Machine-learning estimates, not calculations

wurtzite AlN, Hf on the Al sublattice immediately neighbouring the Fe-on-Al substitution by estimated HSE06 (remark: shallow levels aren't counted) -> transition level for -1/-2 relative to the VBM 5.57 eV
rutile (TiO2), C on O's site next to interstitial N by ML-estimated HSE06 (remark: shallow levels aren't counted) -> thermodynamic charge transition level (-1/-3) from the valence band 3.14 eV
silicon, Zn_Si-Fe_i complex by ML-estimated HSE06 (remark: shallow levels aren't counted) -> 0/-1 thermodynamic level (from VBM) 0.63 eV
beta-Si3N4, nearest-neighbor pair of hafnium at a silicon site and silver replacing a silicon atom by ML-estimated HSE06 (remark: shallow levels aren't counted) -> transition level above valence band (+1/0) 0.13 eV
baddeleyite (ZrO2), interstitial Fe beside Mg in place of one Zr atom by estimated HSE06 (remark: shallow levels aren't counted) -> (-1/-2) level measured from the valence band maximum 4.29 eV
hexagonal GeO2, As_O-P_O complex by ML-predicted HSE06 (remark: shallow levels aren't counted) -> transition level above valence band (0/-1) 4.41 eV
4H-SiC, complex of a single Fe interstitial and O at an interstitial site at nearest-neighbour separation by ML-HSE06 (remark: shallow levels aren't counted) -> transition level above valence band (+2/+1) 0.55 eV
periclase (MgO), P at a site normally held by O and a single Mg vacancy side by side by ML-HSE06 (remark: shallow levels aren't counted) -> transition level for 0/-1 relative to the VBM 2.4 eV
α-GaN, one Mo atom in place of a host Ga atom and the Be interstitial side by side by ML-estimated HSE06 (remark: shallow levels aren't counted) -> ε(+2/+1) above the valence band maximum 2.69 eV
α-Ge, In at a Ge site next to O replacing a Ge atom by ML-HSE06 (remark: shallow levels aren't counted) -> position of the 0/-1 level above the VBM 0.57 eV
monoclinic HfO2, B on the Hf site next to Sc substituting for Hf by ML-predicted HSE06 (remark: shallow levels aren't counted) -> transition level for +1/0 relative to the VBM 0.67 eV
HfZrO4 (Pc), vacant Zr site next to a single Zr vacancy, an ordered alloy by ML-estimated HSE06 (remark: shallow levels aren't counted) -> -4/-6 charge-state transition energy above the VBM 2.48 eV
alpha-SnO (P4/nmm), K on Sn's site next to Zr on Sn's site by estimated HSE06 (remark: shallow levels aren't counted) -> E(0/-1) − E_VBM 0.14 eV
zinc-blende CdTe, nearest-neighbour configuration of Al substituting for Cd and one Fe atom in an interstitial position by ML-HSE06 (remark: shallow levels aren't counted) -> energy of the +2/+1 transition above the valence band top 0.62 eV
fluorite CaF2, nearest-neighbor pair of a Mn interstitial and C substituting for F by ML-estimated HSE06 (remark: shallow levels aren't counted) -> +1/0 level, VBM-referenced 5.09 eV
zinc blende ZnS, Mg-on-Zn substitution neighboring vanadium at an interstitial site by ML-HSE06 hybrid DFT (remark: shallow levels aren't counted) -> (+1/+2) thermodynamic transition level above the valence band edge 1.37 eV